Q: What does ML-r2SCAN+rVV10 give for SrCaAs in P4/nmm?
A: The maximum plasma frequency is 1.03 eV.

Q: What does ML-r²SCAN give for Mn2AlFe2Re5 in P4/mmm?
A: The ε$_2$^inter(1.25 eV) is 47.7.

Q: What does ML-r²SCAN give for Ag$_4$Au$_4$In in I4/mmm?
A: The reflectivity at the dip is 46.5 %.

Task: estimate the ML-r²SCAN result for Hf$_7$Ti$_{22}$MoAs$_{16}$P$_{14}$ in P3m1.
Answer: visible light transmittance of a 10 nm film 27.8 %

Task: estimate the ML-r²SCAN result for MnAu$_2$Ni$_5$ in I4/mmm.
Answer: E$_{form}$ (SOC) -0.04 eV/atom

Q: What does ML-r²SCAN give for Ho$_2$GaGe$_2$ in P4/mbm?
A: The absorptive part ε$_2$ of the complex permittivity for 633 nm light is 25.9.

Task: estimate the ML-r2SCAN+rVV10 result for Fm-3m Co2MnSn(100) on Fm-3m Ni(111).
Answer: minimum interfacial distance 2.30 Å

Q: What does ML-r2SCAN+rVV10 give for Ba$_2$PtP$_2$ in C2/m?
A: The ratio of absorption cross-section to particle volume for a small sphere suspended in water at wavelengths of 700 to 1350 nm is 7.28 μm²/μm³.

Task: estimate the ML-r²SCAN result for Sr5Cu2Ag in I4/mcm.
Answer: ε$_2$^inter(0.5 eV) 72

Q: What does ML-r²SCAN give for ordered W$_{2.5}$Mo$_{0.5}$Sc in I4/mmm?
A: The C11 is 365 GPa.

Q: What does ML-r²SCAN give for Ti$_4$Nb$_4$Zn in I4/mmm?
A: The density of states at the Fermi level is 1.20 per eV per atom.

Task: estimate the ML-r²SCAN result for SmPd5Ge in P4/mmm, no. 123.
Answer: Young's modulus E 144 GPa

Q: What does ML-r²SCAN give for PtAgMoZn in P4mm?
A: The ε$_2$^inter(0.75 eV) is 45.2.

Task: estimate the ML-r²SCAN result for RhPd$_3$Ga$_3$ in P6$_3$/m.
Answer: Re(ε) at 633 nm -3.6

Task: estimate the ML-r2SCAN+rVV10 result for Zr$_2$ZnTe$_2$Au in Amm2.
Answer: visible light transmittance of a 10 nm film 30.3 %

Q: What does ML-r2SCAN+U give for the (10-1) surface of Na7Li7Pd2O9 in C2?
A: The estimated surface gap is 1.12 eV.